Calculated results with some random noise added

1. wurtzite GaN, nearest-neighbour pair of the Cd-on-Ga substitution and the B-on-Ga substitution: approximate HSE06 association energy for B_Ga(0) + Cd_Ga(0) → B_Ga–Cd_Ga(0) 0.69 eV
2. rutile GeO2, Fe_i(+3), unpaired electrons: 1: approximate r2SCAN (remark: By the program's test, r2SCAN's top is a crossing of two electronic states, and not a smooth saddle; If the spin changes on the way, to 3 unpaired electrons, the barrier in r2SCAN in the smaller cell could be as low as 1.03 eV; If the spin changes on the way, to 5 unpaired electrons, the barrier in r2SCAN could be as low as 0.42 eV; In HSE06 the form with 5 unpaired electrons is 0.19 eV lower, and its own barrier is 0.32 eV) migration barrier (along [0 0 1]) 1.99 eV